Output of a DFT surrogate (not first-principles results):

| Crystal | Space group | Method | Zero-point energy (ZPE) [meV per atom] |
|---|---|---|---|
| La2Cu2Zn | Immm | ML-r2SCAN | 18.7 |
| ZnSiAs2 | P-4m2 | ML-r²SCAN+rVV10 | 39.5 |